Estimated by a model fitted to DFT

ML-predicted DFT-HSE06 predicts that a cobalt–strontium defect pair (Co_{i}–Sr_{Hf}) in baddeleyite-type HfO2 (remark: shallow levels aren't counted) has a (-1/-2) defect level above the top of the valence band of 4.52 eV.
surrogate DFT-HSE06 predicts that a strontium–beryllium defect pair (Sr_{Ga}–Be_{Ga}) in beta-Ga2O3 (remark: shallow levels aren't counted) has a (-1/-2) defect level above the top of the valence band of 1.91 eV.
ML-predicted DFT-HSE06 gives an iron–calcium defect pair (Fe_{Al}–Ca_{Al}) in sapphire (Al2O3) (remark: shallow levels aren't counted) a (+2/+1) defect level above the top of the valence band of 0.24 eV.
ML-DFT-HSE06 gives As on C's site next to As on Si's site in 4H-SiC (space group P63mc) (remark: shallow levels aren't counted) a (+1/0) defect level above the top of the valence band of 2.65 eV.